Surrogate-model predictions

surrogate HSE06 gives interstitial Co diffusion in 4H-silicon carbide (1- charge state) a migration barrier of 1.83 eV.